Learned estimates of DFT results for possibly hypothetical materials

Crystal; Symmetry; Theory; Result
Mg₂BeS₃; Cc; ML-r2SCAN+rVV10, quasi-harmonic to first order; direction-averaged linear expansion coefficient αL(300 K) computed with the r2SCAN functional 6.0 10⁻⁶/K
NiPt₃Al₄; P2₁/m; ML-r2SCAN; orientation-averaged linear expansion coefficient α(300 K) 10.0 10⁻⁶/K
Y₃Zr₆In₂Ge₆Ir₄; F222; ML-r2SCAN; orientation-averaged linear expansion coefficient α(300 K) 8.8 10⁻⁶/K
La₄Tl₃B₃Ru₂; I4/m; ML-r2SCAN, quasi-harmonic to first order; direction-averaged linear expansion coefficient αL(300 K) computed with the r2SCAN functional 12.0 10⁻⁶/K
NaSr₂AlP₃; C2/m; ML-r2SCAN+rVV10; orientation-averaged linear expansion coefficient α(300 K) 13.8 10⁻⁶/K
Nd₄Ge₃S₁₂; R3c; ML-r2SCAN+rVV10, quasi-harmonic to first order; direction-averaged linear expansion coefficient αL(300 K) computed with the r2SCAN functional 11.0 10⁻⁶/K
In₂Ag₂TeSe₃; P1; ML-r2SCAN+rVV10; orientation-averaged linear expansion coefficient α(300 K) 4.9 10⁻⁶/K
Cr5Al6; Immm; ML-r2SCAN, quasi-harmonic to first order; direction-averaged linear expansion coefficient αL(300 K) computed with the r2SCAN functional 13.1 10⁻⁶/K
Pt₅Ni₃; Im-3m; ML-r2SCAN, quasi-harmonic to first order; direction-averaged linear expansion coefficient αL(300 K) computed with the r2SCAN functional 10.7 10⁻⁶/K
samarium disulfide; C2/m; ML-r2SCAN; orientation-averaged linear expansion coefficient α(300 K) 9.8 10⁻⁶/K
Hf₃Al₁₄Ga₇Sb₂₄; Imm2; ML-r2SCAN+rVV10, quasi-harmonic to first order; direction-averaged linear expansion coefficient αL(300 K) computed with the r2SCAN functional 5.2 10⁻⁶/K
LaPdIn; P-62m; ML-r2SCAN; orientation-averaged linear expansion coefficient α(300 K) 14.0 10⁻⁶/K
Ba₃InP₃; Pnma; ML-r2SCAN+rVV10; orientation-averaged linear expansion coefficient α(300 K) 13.7 10⁻⁶/K
Fe₂CdGeSe₄; I-42m; ML-r2SCAN; orientation-averaged linear expansion coefficient α(300 K) 6.9 10⁻⁶/K
PuB₄Ru; P1; ML-r2SCAN; orientation-averaged linear expansion coefficient α(300 K) 5.9 10⁻⁶/K
La6Zn2O10(O2); Cm; ML-r2SCAN; orientation-averaged linear expansion coefficient α(300 K) 9.3 10⁻⁶/K